ML estimates for real and hypothetical materials.

Within ML-r²SCAN+U, CuMnTaO6 [P42nm] is found to have an E(VB) − E(VB−1) in the spin channel of the valence-band maximum of 0.057 eV.
Within ML-r²SCAN, Pt5Ni2CuN3 [Amm2] is found to have a lowest energy among non-FM spin configurations, referenced to FM of -4 meV per magnetic atom.